Machine-learning estimates, not calculations

- SiC, As interstitial with charge 0, 3C: ML-predicted HSE06 hopping barrier for long-range diffusion 1.78 eV
- ZnTe (F-43m), +1 state of Ru(i), zinc-blende: estimated r2SCAN diffusion barrier 0.76 eV
- polar orthorhombic HfO2, As_int^+1: ML-r2SCAN migration barrier 1.35 eV
- TiO2 (P42/mnm), interstitial W atoms with charge +3, rutile: ML-HSE06 hopping barrier for long-range diffusion 1.89 eV
- Al2O3, -3 state of the Lu_Al-V_Al pair, θ-phase: ML-estimated HSE06 migration barrier 2.74 eV
- ZrO2 (P42/nmc), interstitial Ru diffusion, tetragonal, charge 0: ML-predicted r2SCAN migration barrier 1.67 eV
- CaF2 (Fm-3m), Ga(i)^+3, fluorite-type: ML-predicted r2SCAN diffusion barrier 1.9 eV